The following values are all machine-learning estimates of the named functional's results, rather than calculations or measurements. Some random noise has been added.

For the pairing energy (isolated neutral defects minus neutral pair, positive if bound) of Cl occupying one O site paired with interstitial Mn at nearest-neighbour distance in Y2O3 (Ia-3), surrogate HSE06 yields 0.1 eV.
Within the surrogate HSE06 approximation, the binding energy (drop in energy from two distant neutral defects to one neutral pair) for the nearest-neighbour configuration of Au occupying one B site and Cu at an interstitial site in bulk hexagonal BN takes the value 5.6 eV.
System: an extra Au atom between lattice sites adjacent to substitutional Sc on the In site in InP; functional: surrogate HSE06; neutral complex binding energy: 0.58 eV.
The surrogate HSE06 value of the binding energy (separated minus paired, all defects neutral) for a defect pair in Hf0.5Zr0.5O2 in hafnia's polar orthorhombic form, with Hf and Zr in alternate (001) planes with a vacancy left by a missing O atom next to W at a site normally held by Zr is 2.2 eV.
Entry for the Ga-on-Si substitution directly beside the O vacancy in HfSiO4: surrogate HSE06 neutral-state binding energy = 4.6 eV.
When substitutional Li on the Al site next to an extra B atom between lattice sites in AlN (remark: all defects neutral) is treated with surrogate HSE06, the defect-defect binding energy is 6.9 eV.
With the surrogate HSE06 functional, the pair binding energy (neutral charge states, negative if unbound) for C substituting for Ti with a single Al atom replacing Ti as its nearest neighbour in anatase TiO2 works out to 0.6 eV.
With exchange and correlation described by surrogate HSE06, the pairwise binding energy for rutile SnO2 containing Na at an interstitial site and Bi at a site normally held by O as nearest neighbours (remark: all defects neutral) is 0.4 eV.
For the Pt-on-Ga substitution with vanadium occupying one Ga site as its nearest neighbour in GaP (F-43m), the surrogate HSE06 binding energy (separated minus paired, all defects neutral) is 1.3 eV.
